Within ML-r²SCAN+rVV10, Zn3Al2GeS4 (C2) is found to have a net magnetic moment μ of 0.000 Bohr magnetons per atom.
Be5Co2Zr7N14 (P1) was studied in ML-DFT-r2SCAN, where its net magnetic moment μ equals 0.001 Bohr magnetons per atom.